compound, symmetry, functional, α at 589 nm (direct transitions only) [per μm]
Cs3VS4, Pnma, ML-r²SCAN+rVV10 shifted to the HSE06 gap, 0.0
C26H30Au2N4O10, P-1, ML-r²SCAN+rVV10 shifted to the HSE06 gap, 0.0
Cs3MgTeS9, Cmce, ML-r²SCAN+rVV10 shifted to the HSE06 gap, 0.1
BiNi2AlO6, R3, ML-r²SCAN+U shifted to the HSE06 gap, 0.5
RbK3Br4, Cmmm, ML-r²SCAN+rVV10 shifted to the HSE06 gap, 0.0
K3FrMnCl6, R-3c, ML-r²SCAN+U+rVV10 shifted to the HSE06 gap, 0.0
Sb2MgO4, I41/a, ML-r²SCAN shifted to the HSE06 gap, 0.0
Ca5Al2Si2P4N2, P-1, ML-r²SCAN shifted to the HSE06 gap, 6.2
K3LiMgAlSbAs2, Ibam, ML-r²SCAN+rVV10 shifted to the HSE06 gap, 0.8
MgBi2S4, Cmcm, ML-r²SCAN+rVV10 shifted to the HSE06 gap, 1.7
Ni3NbO6, Pbcn, ML-r²SCAN+U shifted to the HSE06 gap, 14.5
Cs4U3MoO12, I4/mmm, ML-r²SCAN+U shifted to the HSE06 gap, 0.1
Hg4GeSe6, Cc, ML-r²SCAN+rVV10 shifted to the HSE06 gap, 12.8
KTl2VCl6, R-3, ML-r²SCAN+U+rVV10 shifted to the HSE06 gap, 0.0
Be2HfF8, C2/m, ML-r²SCAN+rVV10 shifted to the HSE06 gap, 0.0
Ca7Sc7Ga7GeSe2S28, Pmn2_1, ML-r²SCAN shifted to the HSE06 gap, 0.0
(O2)SrF5, P-1, ML-r²SCAN+rVV10 shifted to the HSE06 gap, 1.6
Zn2GePtF12, P-3m1, ML-r²SCAN+U shifted to the HSE06 gap, 0.0
Tl2NiAsO4, P2_1/c, ML-r²SCAN shifted to the HSE06 gap, 0.0
Mg2BeO3, P-62m, ML-r²SCAN shifted to the HSE06 gap, 0.0
ScHS, P-6m2, ML-r²SCAN shifted to the HSE06 gap, 1.0
LiH6N5NaS3, C2/c, ML-r²SCAN+rVV10 shifted to the HSE06 gap, 0.0
Y3BiO6, P1, ML-r²SCAN shifted to the HSE06 gap, 0.0
Ba3Mo2O8(OH)2, P21/c, ML-r²SCAN shifted to the HSE06 gap, 0.0